# Approximate values from a learned model (not simulated directly)

1. P-4m2 InGaSb2(100) [zincblende (110)] on P213 FeSi(110): ML-r2SCAN+rVV10 with HSE06 band edges valence offset (film less substrate) 0.24 eV
2. Pnma PrScO$_{3}$ (100) deposited on I-42d CuInS$_{2}$ (101): ML-r2SCAN+rVV10 with HSE06 band edges (remark: 4f levels left out) valence offset (film less substrate) -2.28 eV